The standard ML-estimated heat of formation of Zn₇CaO₈ is -2.1 eV/atom. The ML-estimated formation enthalpy exhibited by ZnSc₂O₄ is -3.34 eV per atom. At room temperature the ML-estimated enthalpy of formation of SrBN₂ (No. 62) is approximately -1.31 eV atom⁻¹. Students should remember that FeSi₂.₂₃Ge₀.₁ has an ML-estimated enthalpy of formation from the elements of -0.26 eV/atom.